Estimates, from a fitted model

At 300 K, Mo2SiH4O10 has an ML-estimated heat of formation of -1.85 eV/at..
Ti5Si0.75P2.25; ML-estimated mean atomic volume; 15.10 Å^3
Summary
CsYMgTe3
ML-estimated forbidden gap: 2.23 eV
We take the ML-estimated band gap of Al4B2.28Sb0.72S10 to be 2.87 eV.
ZrFe; ML-estimated work function Φ; 3.15 electron-volts
Worth remembering: Cu0.9Ni0.1O has an ML-estimated fundamental band gap of 1.4 electron-volts.
The accepted ML-estimated formation enthalpy of SrSb2(H4O3)6 is -1.11 eV atom⁻¹.
Inset: BiSbO3; ML-estimated band gap E_g = 2.83 electron volts.
Tl3Cd3ReAu6F31 is characterized by a room-temperature ML-estimated volume per atom of 16.44 Å³.